Surrogate-model predictions

According to ML-estimated r²SCAN+rVV10, a zinc indium telluride (100) [I-4]/cobalt(II,III) oxide (100) [Fd-3m] junction has an ideal work of separation of 1.3 J/m2.
According to ML-estimated r²SCAN+rVV10, a palladium(100) [Fm-3m]/strontium zirconate (101) [Pnma] junction (remark: this method failed a lab check: work of separation) has an ideal work of separation of 1.5 J/m2.